Estimates, from a fitted model

Columns: ML-estimated bandgap [eV]; ML-estimated volume per atom [Å³ per atom]; ML-estimated formation enthalpy [eV/atom]; ML-estimated highest zone-centre phonon frequency [cm⁻¹]
EuLiHfSe4 is 1.23 25 -1.7 280
AlP0.97As0.03 is 2.42 21 -0.8 450
Ge0.37Sn0.63Cr2Se4 is 0.74 22 -0.60 300
Cd0.97Fe0.03O is 2.45 13.1 -1.3 340
Ba5(In2Te5)2 is 1.28 37 -1.3 180
Nb3KBi4O12 is 3.04 14.3 -2.1 830
SbBiCl8 is 2.67 30 -0.9 390
Rb3Li3AlHg3P5 is 1.13 23 -0.55 410